Machine-learning estimates for possibly hypothetical materials (not first-principles results).

When a single Te ↔ La site swap in La<sub>2</sub>AsTe (P4/mmm) (charge: 0) is calculated with ML-r2SCAN+rVV10, the energy to exchange two nearby atoms is 7.5 eV.
We ran ML-DFT-r2SCAN on a single Ir ↔ Te site swap in SrIrTeO<sub>6</sub> (P312) (charge: 0) and found that its energy to exchange two nearby atoms is 1.2 eV.
When Cs and Ti on each other's sites in Cs2CdTiS4 (Fddd) (charge: 0) is calculated with ML-r2SCAN+rVV10, the energy to exchange two nearby atoms is 3.8 eV.
When a single Pb ↔ Ti site swap in TiPbO<sub>4</sub> (Cmmm) (charge: 0) is calculated with ML-DFT-r2SCAN, the energy to exchange two nearby atoms is 0.4 eV.